{"compound": "Mg30CaZnO32", "space_group": "P4/mmm, no. 123", "method": "ML-r2SCAN shifted to the HSE06 gap", "Abbe number Vd": 68}
{"compound": "Cs2PbI6", "space_group": "Fm-3m, no. 225", "method": "ML-r2SCAN+rVV10", "highest zone-center longitudinal optical phonon frequency [cm⁻¹]": 146}
{"compound": "Ag5(AsO4)Te", "space_group": "P4/nmm, no. 129", "method": "ML-r2SCAN shifted to the HSE06 gap", "predicted absorption edge offset above Eg [eV]": 0.35}
{"compound": "Rb3Ga3Br4Cl8", "space_group": "Pnna, no. 52", "method": "ML-r2SCAN and r2SCAN+rVV10", "ε0 − ε∞": 2.9}
{"compound": "TiPd6Zn5", "space_group": "Cmmm", "method": "ML-r2SCAN meta-GGA", "intensity reflection coefficient at 450 nm [%]": 58}
{"compound": "LaCuZn3", "space_group": "P63/mmc, no. 194", "method": "ML-r2SCAN meta-GGA", "reflectivity at the dip [%]": 57}
{"compound": "Na3InSe3", "space_group": "P21/c", "method": "ML-r2SCAN+rVV10", "energy separation to the next conduction band [eV]": 0.6}
{"compound": "Ni3CdGe2", "space_group": "P-3m1", "method": "ML-r2SCAN meta-GGA", "ε″ (interband, 1.25 eV)": 18}
{"compound": "Mg3SbN", "space_group": "Fdd2", "method": "ML-r2SCAN+rVV10", "magnetic moment per atom [μB per atom]": 0.00}
{"compound": "Ca(PF6)F", "space_group": "P-1, no. 2", "method": "ML-r2SCAN meta-GGA", "Debye characteristic temperature from the first moment of the phonon spectrum [K]": 742}
{"compound": "Y11Se12SiO48", "space_group": "P1, no. 1", "method": "ML-HSE06 hybrid DFT", "magnetic moment per atom [μB per atom]": 0.01}
{"compound": "Nd3SmZr4O14", "space_group": "R-3m, no. 166", "method": "ML-r2SCAN meta-GGA", "remark": "4f moments left out", "magnetic moment per atom [μB per atom]": 0.00}
{"compound": "Sr3La7B2", "space_group": "R-3m, no. 166", "method": "ML-r2SCAN meta-GGA", "longitudinal sound velocity vL [km s⁻¹]": 2.9}
{"compound": "Fe8Mo", "space_group": "I4/mmm", "method": "ML-r2SCAN meta-GGA", "shear-wave speed cs [km s⁻¹]": 3.0}
{"compound": "Mg4RhCo", "space_group": "C2/c", "method": "ML-r2SCAN meta-GGA", "AU": 2.0}
{"compound": "NaTe3", "space_group": "I4/mmm, no. 139", "method": "ML-r2SCAN+rVV10", "intensity reflection coefficient at 550 nm [%]": 80}